Crystal	Space group	Case	Theory	Remark	E_form (EF at midgap) [eV]
Zn2Ga3Cu5O9	P2/m	interstitial Cu, in the growth that favours it most	ML-r²SCAN with HSE06 band edges	further charges may be stable	2.02
B1 O4 Pa1	No. 38	B_Pa center, under the most favorable growth conditions for the defect	ML-r²SCAN with HSE06 band edges	further charges may be stable	2.88